Compound & Symmetry & Method & Distance to the next valence band [eV] \\
\hline
Ge4F4Ag2O4S & P21/c & ML-r²SCAN+rVV10 & 0.029 \\